{"compound": "Pt(001) on La2O3(0001) (A-type sesquioxide structure)", "method": "ML-r²SCAN+rVV10 with HSE06 band edges", "electron Schottky barrier [eV]": 3.01}